compound  symmetry  functional  estimated band gap [eV]
ZrMn12  I4/mmm  ML-DFT (r2SCAN)  0.00